These calculated values have been blurred a little, so none is exact.

Property: unrelaxed work of adhesion; system: the interface between crystalline Ru3Nb and hafnium oxide (remark: a learned potential made the glass); approximate DFT (r2SCAN) value: about 2.53 J/m2.
Note on a platinum(110) contact to 1L-InSe: rigid work of separation with approximate r²SCAN+rVV10 is about 1.22 J/m2.
Property: rigid work of separation; system: a cadmium(10-10) contact to 1L-Sb2Te3; approximate r²SCAN+rVV10 value: 0.49 J/m2.
If approximate r²SCAN+rVV10 is used for monolayer SnSe2 on TiSe2, the resulting rigid work of separation is 0.1 J/m2.
At the approximate DFT (r2SCAN) level, the unrelaxed work of adhesion for the interface between MoPd and silica (remark: a learned potential made the glass) is 0.2 J/m2.
The approximate DFT (r2SCAN) functional places the unrelaxed work of adhesion for the interface between largely disordered Tc3Zr and hafnium oxide, with 7 O/nm² at the interface (remark: a learned potential made the glass) at 4.1 J/m2.
Approximate r²SCAN+rVV10 rigid work of separation for a tungsten(100) contact to 1L-WSi2N4: 1.33 J/m2.
Density functional theory with approximate DFT (r2SCAN) puts the unrelaxed work of adhesion for the interface between silver and hafnium silicate (remark: a learned potential made the glass) at about 0.95 J/m2.
The approximate r²SCAN+rVV10 result for the rigid work of separation of monolayer GaTe on Re(10-10) (remark: the sheet didn't stay whole) is about 1.6 J/m2.
